Values estimated by a neural network for materials that may not exist

Compound	Space group	Case	Functional	Isotopically pure lattice thermal conductivity [W/(m K)]
Li2In4Sb4Se7	Cmc21	at 300 K	ML-r2SCAN+rVV10	1.32